Estimated by a model fitted to DFT

monoclinic Ga2O3(100) grown on RbDyS2(10-14) | ML-estimated r2SCAN+rVV10 | interfacial work of separation 0.66 J/m2
P21/m Nb2Se3(10-1) on I4/mcm W5Si3(101) | ML-estimated r2SCAN+rVV10 | interfacial work of separation 1.62 J/m2
TiO2(101) (I41/amd) grown on CaGeN2(110) | ML-estimated r2SCAN+rVV10 | interfacial work of separation 1.17 J/m2
Sr(0001) grown on cubic HfO2(111) | ML-estimated r2SCAN+rVV10 (remark: this method failed a lab check: work of separation) | interfacial work of separation 0.96 J/m2
Mo5Si3(110) grown on tetragonal MoO2(100) | ML-estimated r2SCAN+rVV10 | interfacial work of separation 2.6 J/m2
IrGe4(0001) grown on WSi2(110) | ML-estimated r2SCAN+rVV10 | interfacial work of separation 2.93 J/m2
Cr(100) grown on KErS2(0001) | ML-estimated r2SCAN+rVV10 (remark: this method failed a lab check: work of separation) | interfacial work of separation 0.27 J/m2
Sb2S3(101) grown on MnSe(100) | ML-estimated r2SCAN+rVV10 | interfacial work of separation 0.6 J/m2
LaSn3(100) grown on Tl2O(0001) | ML-estimated r2SCAN+rVV10 (remark: this method failed a lab check: work of separation) | interfacial work of separation 0.8 J/m2
Ru2B3(10-10) grown on PtCoO2(01-12) | ML-estimated r2SCAN+rVV10 | interfacial work of separation 3.53 J/m2
Pd3S(111) grown on PdCoO2(01-12) | ML-estimated r2SCAN+rVV10 | interfacial work of separation 1.89 J/m2
TiSi2(021) (Cmcm) grown on LaCuO2(01-12) | ML-estimated r2SCAN+rVV10 (remark: this method failed a lab check: work of separation) | interfacial work of separation 1.44 J/m2
VIr3(111) grown on InPS4(100) | ML-estimated r2SCAN+rVV10 (remark: this method failed a lab check: work of separation) | interfacial work of separation 2.07 J/m2
V2C(110) grown on ZrMo2(100) | ML-estimated r2SCAN+rVV10 | interfacial work of separation 4.78 J/m2
P-4m2 Si3Ge(110) [diamond structure (100)] on P-4m2 InGaP2(112) [zincblende (110)] | ML-estimated r2SCAN+rVV10 | interfacial work of separation 1.53 J/m2
Al(110) grown on SiO2(100) (P41212) | ML-estimated r2SCAN+rVV10 (remark: this method failed a lab check: work of separation) | interfacial work of separation 2.52 J/m2
ZrSi2(010) grown on Pt(100) | ML-estimated r2SCAN+rVV10 | interfacial work of separation 5.45 J/m2
Fm-3m PmPo(100) on Fm-3m Al(111) | ML-estimated r2SCAN+rVV10 | interfacial work of separation 1.16 J/m2
P63/mmc WS2(0001) on R-3 ZnPdF6(0001) | ML-estimated r2SCAN+rVV10 | interfacial work of separation 0.37 J/m2
ScPt(110) grown on TaSi2(10-10) | ML-estimated r2SCAN+rVV10 | interfacial work of separation 3.17 J/m2
Fm-3m TaC(100) on R-3m Sb(0001) | ML-estimated r2SCAN+rVV10 | interfacial work of separation 0.75 J/m2
interface between Ir(001) and Si-terminated caesium chloride-structured RuSi(111) | ML-estimated r2SCAN+rVV10 (remark: this method has passed no lab check, and failed one on pairs that react) | interfacial work of separation 4.87 J/m2
Os(10-11) grown on Nb2C(100) | ML-estimated r2SCAN+rVV10 | interfacial work of separation 5.06 J/m2
ThSiO4(100) grown on HfS2(0001) | ML-estimated r2SCAN+rVV10 | interfacial work of separation 0.41 J/m2